Zr2IrZn (Fm-3m), (210) face by ML-r²SCAN => γ_surf 1.57 J/m^2
VMoF8 (C2/m), (131) face by ML-r²SCAN+U => γ_surf 0.26 J/m^2
Ba3ZrO5 (P2/c), (121) surface by ML-r²SCAN => γ_surf 0.69 J/m^2
Gd3RhO (Pm-3m), (100) face by ML-r²SCAN => γ_surf 0.96 J/m^2